# Properties predicted by machine learning for materials that may not exist (not first-principles results)

- SrSn<sub>2</sub>O<sub>5</sub>(100) in Pbam, orthorhombic: ML-r2SCAN meta-GGA E<sub>vac</sub> − E<sub>VBM</sub> 6.0 eV
- LuUS<sub>4</sub>(112) in I4<sub>1</sub>/amd, tetragonal: ML-r2SCAN meta-GGA E<sub>vac</sub> − E<sub>VBM</sub> 5.7 eV
- BaSrTi<sub>2</sub>O<sub>6</sub> (BST 50/50) in Amm2, orthorhombic, (013) surface plane: ML-r2SCAN+rVV10 E<sub>vac</sub> − E<sub>VBM</sub> 5.9 eV
- CuGa<sub>2</sub>Si<sub>2</sub>N<sub>5</sub>(10-12) in P-6m2, hexagonal: ML-r2SCAN meta-GGA E<sub>vac</sub> − E<sub>VBM</sub> 4.8 eV